Predictions of a model fitted to DFT for materials that may not exist (not first-principles results):

ML-r2SCAN+rVV10 gives triclinic C8H8ClN3O5Pt (space group P-1) a valence-band hole effective mass of 9 mₑ.
ML-r2SCAN+rVV10 predicts that orthorhombic FrNaLi10Mg2Te8 (space group Cmcm) has a bulk modulus B of 24 GPa.
ML-r2SCAN+rVV10 with HSE06 band edges gives the point defect V_Ga in rhombohedral GaGeTe (space group R-3m) (remark: further charges may be stable) an acceptor ionization energy (0/-) of 0.0 eV.
ML-DFT-r2SCAN predicts that the (H_C + C_H) defect complex in triclinic C6H8O4 (space group P1) (charge: 0) has a formation energy of a close antisite pair of 0.8 eV.
ML-DFT-r2SCAN predicts that the neutral point defect V_Se in hexagonal KGdSe2 (space group P63/mmc) (Se-rich) has an E_form of 4.9 eV.
ML-DFT-r2SCAN predicts that orthorhombic MgGaON (space group Pca21) has an isotopically pure average lattice thermal conductivity at 300 K (r2SCAN, BTE) of 62 W/m·K.
ML-DFT-r2SCAN gives tetragonal Ba3Zn2Pd11Pt14Au7 (space group P4/nmm) a plasma energy of 3.2 eV.
ML-r2SCAN+D3 gives amorphous Si8Se81Te11 (remark: a learned potential made the glass) a form. energy of 0.0 eV atom⁻¹.
ML-DFT-r2SCAN gives a-Ge0.39Sb0.32Se0.29 (remark: a learned potential made the glass) a static dielectric constant ε_0 of 29.
ML-DFT-r2SCAN predicts that PdSn on an AlN(10-10) substrate has an interface energy E_int of 2.3 J/m2.
ML-DFT-r2SCAN predicts that a-In0.34Zn0.33Sn0.24W0.09O1.59 (remark: a learned potential made the glass) has a static dielectric constant ε_0 of 16.
ML-r2SCAN+rVV10 with HSE06 band edges predicts that the Ge4As2Te7(0001) [R-3m]/PbBr2(001) [Pnma] interface has a valence band offset (film relative to the substrate) of 2.2 eV.